Estimated by a model fitted to DFT

crystal  symmetry  case  functional  remark  result
HfZrO4  Pc  Fe on Hf's site next to La on Zr's site, an ordered alloy  ML-predicted hybrid DFT (HSE06)  shallow levels aren't counted  charge-state transition level (+1/0) referenced to the VBM 0.75 eV
anatase titanium dioxide  -  substitutional phosphorus impurity at the titanium site complexed with interstitial nickel (P_Ti–Niᵢ)  ML-predicted hybrid DFT (HSE06)  shallow levels aren't counted  charge-state transition level (+1/-1) referenced to the VBM 3.49 eV